Values estimated by a neural network (not calculations):

With ML-r²SCAN, we obtain for monoclinic Sn13O10F6 (C2/c, no. 15) a formation energy of -1.68 eV per atom.

With ML-r²SCAN, we obtain for non-crystalline Si18.2Sc9.8La8.4O63.6 (remark: a learned potential made the glass) a formation energy of -3.33 eV/atom.

Calculations on non-crystalline Si22.7Sr8.9Y5.6O62.8 with an ML model of a learned potential yield a density of 3.30 g/cm³.

Calculations on amorphous Al37Ta34Ir29 oxide with ML-r²SCAN+rVV10 (remark: a learned potential made the glass) yield a formation energy of -2.69 eV/atom.

Calculations on a Fm-3m Ag(110)/Fm-3m Li2S(111) stack with ML-r²SCAN+rVV10 (remark: this method failed a lab check) yield a work of separation of 0.63 J/m².

With ML-r²SCAN, we obtain for amorphous Al46Si36Ta18 oxide (remark: a learned potential made the glass) an estimated gap with tail states of 3.86 eV.

With an ML model of the study of adsorption in HSE06+D4 (starting from r²SCAN's structures), we obtain for a (0 0 1) slab of monoclinic MoTiNiO6 (Cm, no. 8) an adsorption energy of CO by HSE06+D4 of -0.52 eV.

Calculations on monolayer SnSe2 on Bi(01-12) with ML-r²SCAN+rVV10 with HSE06 band edges (remark: this method failed a lab check) yield an electron barrier of 0.12 eV.